# Values estimated by a neural network for materials that may not exist

Formula & Space group & Method & Remark & Result \\
\hline
Sr3HgBe2Sb12 & C2 & ML-r2SCAN+rVV10 & - & atomisation energy per atom 3.0 eV per atom \\
ordered Sr$_{0.125}$Ca$_{0.875}$Mg$_{0.125}$Zn$_{0.875}$Te$_{2}$ & Cc & ML-r2SCAN+rVV10 & - & largest phonon frequency in the Brillouin zone 259 cm⁻¹ \\
ScBaPO & Pmc2$_{1}$ & ML-r2SCAN & - & atomisation energy per atom 5.4 eV per atom \\
Ag$_{6}$Pd$_{2}$Nb & C2/m & ML-r2SCAN & - & ratio of absorption cross-section to particle volume for a small sphere suspended in water at wavelengths of 700 to 1350 nm 4.1 μm²/μm³ \\
Be$_{3}$SrSiN$_{4}$ & I4$_{1}$/a & ML-r2SCAN & - & atomisation energy per atom 5.4 eV per atom \\
Ti$_{24}$CsO$_{6}$N$_{21}$ & Cm & ML-r2SCAN & - & bulk modulus (K) 135 GPa \\
Mg6Bi2AsN & Fm-3m & ML-r2SCAN & - & estimated minimum vertical band gap in the presence of SOC 0.4 eV \\
Au3VS3 & R3c & ML-r2SCAN & - & mean vibrational frequency 191 cm⁻¹ \\
La2Ir6SiB & R3m & ML-r2SCAN & - & imaginary dielectric function ε$_{2}$(633 nm) 26 \\
F-43m CdS(110) on R-3c Ga2O3(0001) & - & ML-r2SCAN+rVV10 & - & potential step due to the interface dipole 0.1 eV \\
GaN(000$\bar{1}$) contacted by Mo$_{2}$N & - & ML-r2SCAN with HSE06 band edges & this method failed a lab check & p-type Schottky barrier 1.9 eV \\
Ni$_{2}$Pd$_{7}$Zr$_{3}$ & R$\bar{3}$m & ML-r2SCAN & - & spin polarization of the current 4 % \\